Estimates for ideal, clean interfaces

P2/c InTaO4(010) on Pnma Ca2Sn(100)
functional: ML-estimated r2SCAN+rVV10
ideal work of separation (W_sep): 1.7 J/m2

CuGaS₂ (101) [I4̄2d] on BN (0001) [P6₃/mmc]
functional: ML-estimated r2SCAN+rVV10
ideal work of separation (W_sep): 0.3 J/m2

Pb₃O₄ (110) [Pbam] on Ge (111) [Fd3̄m]
functional: ML-estimated r2SCAN+rVV10
ideal work of separation (W_sep): 1.1 J/m2

Fd-3m LaPt2(110) on Pnma YScO3(001)
functional: ML-estimated r2SCAN+rVV10
remark: this method failed a lab check: work of separation
ideal work of separation (W_sep): 1.9 J/m2